Estimated by a model fitted to DFT

ML-HSE06 predicts that the Y-Se pair (YHf–SeO) in polar orthorhombic HfO$_{2}$ (space group Pca2$_{1}$) (remark: shallow levels aren't counted) has an E$_{c}$ − ε(2−/3−) of 0.19 eV.